Machine-learning estimates, not calculations

| compound | method | work of separation [J/m2] |
|---|---|---|
| Pbam Ru5Si3(010) on I4/mcm Ni2B(101) | estimated r2SCAN+rVV10 | 4.21 |